Surrogate-model predictions

formula  space group  system  functional  remark  result
4H-SiC  -  Bi_Si substitution next to interstitial H  ML-estimated HSE06  shallow levels aren't counted  thermodynamic 0/-2 level above the valence band 2.97 eV
polar orthorhombic HfO2  Pca21  titanium on the hafnium site paired with a copper atom at an interstitial site  ML-predicted HSE06  -  complex binding energy, Ti_Hf(-1) + Cu_i(-1) → Ti_Hf–Cu_i(-2) 0.41 eV
hexagonal La2O3  P-3m1  nearest-neighbor pair of an extra, interstitial H atom and Sn replacing a La atom  ML-predicted HSE06  shallow levels aren't counted  distance of the +2/0 level below the conduction band 2.25 eV
wurtzite ZnO  P63mc  complex of Sn at a site normally held by Zn and substitutional Y on the Zn site at nearest-neighbour separation  surrogate HSE06  -  binding energy for Sn_Zn(+1) + Y_Zn(+1) + e⁻ → Sn_Zn–Y_Zn(+1) -0.03 eV
m-ZrO2  -  P on Zr's site next to interstitial Ni  estimated HSE06  -  binding energy associated with P_Zr(+1) + Ni_i(+2) → P_Zr–Ni_i(+3) 0.67 eV
rock-salt MgO  -  diffusing Na interstitials in the +1 charge state  ML-predicted HSE06  -  migration energy 1.16 eV
HfZrO4  Pc  Ge on Hf's site next to Mg on Hf's site, an ordered alloy  estimated HSE06  -  binding energy (positive if they attract) (Fermi level at the host's own trapped hole's level) 0.57 eV
wurtzite GaN  -  F on N's site next to interstitial N  ML-predicted HSE06  -  pair binding energy at total charge +1 3.03 eV
wurtzite AlN  P63mc  complex of one Fe atom in place of a host Al atom and the N vacancy at nearest-neighbour separation  estimated HSE06  -  binding energy with pair and constituents neutral 2.61 eV
TiO2  -  H atom at an interstitial site in the -1 charge state, anatase  estimated HSE06  -  migration enthalpy 0.68 eV
Al2O3  -  As interstitial in charge state +1, corundum  surrogate r2SCAN  -  activation energy for migration 2.17 eV
SnO2  P42/mnm  interstitially diffusing Cu in the +3 charge state, rutile  estimated r2SCAN  -  migration energy 0.49 eV